Output of a DFT surrogate for real and hypothetical materials.

Formula  Space group  System  Theory  Remark  Result
Ru1 Y2 Zn3  R-3m  (10-14) surface plane  ML-r2SCAN  -  work function φ 3.3 eV
AlN/Mg0.3125Zn0.6875O on Al0.1875Ga0.8125N(0001)  -  -  ML-HSE06 + SOC  this method failed a lab check  hole barrier from AlN into Mg0.3125Zn0.6875O -0.4 eV
Be1 O3 Sr2  C2/c  temperature: 300  ML-r2SCAN  -  r2SCAN-BTE orientationally averaged lattice thermal conductivity at 300 K in the isotopically pure limit 2.3 W m⁻¹ K⁻¹
Ag10 Cu1 Ga10 Zn1  P-6m2  -  ML-r2SCAN  -  incompressibility 88 GPa
Ag1 Ca2 Pt3 Sn4  P-4m2  -  ML-r2SCAN  -  predicted energy band gap 0.0 eV
CdTe (001) contacted by Hf2Ga3  -  -  ML-r2SCAN  -  interfacial energy 0.7 J/m²
In1 K1 Se2  Pbca  -  ML-r2SCAN  -  r2SCAN high-frequency relative permittivity 4.9
junction between ZnS1−xTex (x = 0.4375) and Ge on ZnSe0.9375Te0.0625(001)  -  -  ML-HSE06 + SOC  this method failed a lab check  hole barrier from ZnS0.5625Te0.4375 into Ge -1.1 eV
Bi6 Ge3 O18 S1  P1  Ge-on-S antisite defect, at the defect's most favorable μ limit  ML-r2SCAN with HSE06 band edges  further charges may be stable  formation energy ΔE_f with the Fermi level at the center of the bandgap 0.5 eV
amorphous Ga23Se43S34  -  -  an ML model of a learned potential  -  mass density 3.7 g/cm³
Al7 As7 Ga1 P1  F-43m  vacancy-mediated Al self-diffusion, ion charge: 3, path: the easiest  ML-HSE06 on a learned potential's paths  -  migration energy ΔE_m 2.0 eV
Ca3Ga2Ge3O12 (calcium gallium germanium garnet)  Ia-3d  -  ML-r2SCAN  without LO-TO splitting  maximum zone-center phonon frequency (no LO-TO splitting) 821 cm-1
TiN(001) on LiGaO2(010) (β-NaFeO2 structure)  -  -  ML-r2SCAN+rVV10 with HSE06 band edges  -  Φ_Bn 0.8 eV
N2 Pb1 Sm2  I4/mmm  (103) surface plane  ML-r2SCAN  -  work function φ 3.3 eV
amorphous Ga33.9Y9O42.2N14.8  -  -  ML-r2SCAN  a learned potential made the glass  formation energy per atom -2.1 eV per atom
Au1 Cu1 P4 Y2 Zn2  P6322  -  ML-r2SCAN, without spin-orbit coupling, over all directions  -  effective mass of electrons 0.4 m0